Rough figures, taken from calculations and perturbed at random.

Approximate DFT-HSE06 | Sc in place of Ga or In at the interface of In0.25Ga0.75N on GaN(0001) (2.85×10¹⁴ per cm²) (remark: a nearly equal site gives another shift) | change in the band offsets of In$_{0.25}$Ga$_{0.75}$N relative to GaN | 0.1 eV
Density functional theory with approximate DFT-HSE06 puts the change in the band-edge discontinuities (Ge side minus Si side) for interstitial O at the Ge/Si(001) interface (2D concentration of 1.69×10¹⁴ atoms per cm²) (remark: a nearly equal site gives another shift) at about 0.06 eV.
With exchange and correlation described by approximate DFT-r2SCAN, the change in the band offsets of Al$_{0.5}$Ga$_{0.5}$As relative to GaAs for the Bi-on-As substitutional defect at the interface of Al$_{0.5}$Ga$_{0.5}$As on (001)-oriented GaAs (2D concentration of 0.78×10¹⁴ atoms per cm²) is -0.01 eV.
The table lists the approximate DFT-r2SCAN change in the band offsets of Al$_{0.25}$Ga$_{0.75}$As relative to GaAs for Al- or Ga-site Sc at the Al$_{0.25}$Ga$_{0.75}$As-on-GaAs(001) interface (2D concentration of 0.78×10¹⁴ atoms per cm²) as about 0.01 eV.
For the Si$_{0.5}$Ge$_{0.5}$/Si(001) heterojunction with C on an interfacial Ge or Si site (2D concentration of 1.69×10¹⁴ atoms per cm²) (remark: the alloy is an ordered stand-in), we find the approximate DFT-r2SCAN band line-up shift (Si$_{0.5}$Ge$_{0.5}$ minus Si) to be -0.01 eV.
Applied to lead occupying the germanium site at the interface of GaAs grown on (001)-oriented germanium (2D concentration of 1.55×10¹⁴ atoms per cm²), approximate DFT-r2SCAN gives the band line-up shift (GaAs minus Ge) as 0.04 eV.
